Estimated by a model fitted to DFT

Within surrogate r2SCAN+rVV10, Ir₂Si(001) (Pnma) with an YPd₃(100) (Pm3̄m) overlayer is found to have a work of separation of 3.73 J/m². Within surrogate r2SCAN+rVV10, Ta₄AlC₃(0001) (P6₃/mmc) with an osmium(101̄0) (P6₃/mmc) overlayer is found to have a work of separation of 6.27 J/m². Within surrogate r2SCAN+rVV10, rhenium(0001) (P6₃/mmc) with a Cu₆Sn₅(001) (C2/c) overlayer is found to have a work of separation of 3.18 J/m². the cadmium(0001)/carbon(111) (diamond structure) interface was studied in surrogate r2SCAN+rVV10 (remark: this method failed its lab check), where its work of separation equals 0.58 J/m². RbSmSe₂(101̄1) (R3̄m) with an YCu₅(101̄0) (P6/mmm) overlayer was studied in surrogate r2SCAN+rVV10 (remark: this method failed a lab check: work of separation), where its work of separation equals 1.05 J/m². beryllium selenide (110) (F4̄3m) with a Pt₂Te₃(0001) (R3̄m) overlayer was studied in surrogate r2SCAN+rVV10 (remark: this method failed a lab check: work of separation), where its work of separation equals 0.27 J/m². Within surrogate r2SCAN+rVV10, I4/mcm Zr2Si(001) on Fm-3m Co2FeAl(110) is found to have a work of separation of 3.86 J/m². F-43m LiAlSi(100) on I-4 Cu2ZnGeTe4(001) was studied in surrogate r2SCAN+rVV10, where its work of separation equals 1.8 J/m². Within surrogate r2SCAN+rVV10, carbon(111) (Fd3̄m) with a Cu₃Al(001) (Pmmn) overlayer (remark: this method failed a lab check: work of separation) is found to have a work of separation of 4.37 J/m². Cmmm Ta5B6(010) on P-62m Pd2Ge(10-10) was studied in surrogate r2SCAN+rVV10, where its work of separation equals 3.97 J/m². Within surrogate r2SCAN+rVV10, Cmcm TiSi2(021) on I4/mmm Y2BiO2(101) is found to have a work of separation of 1.42 J/m². Within surrogate r2SCAN+rVV10, silicon(100) (Fd3̄m) with a CuAu(101) (P4/mmm) overlayer (remark: this method failed a lab check: work of separation) is found to have a work of separation of 2.34 J/m².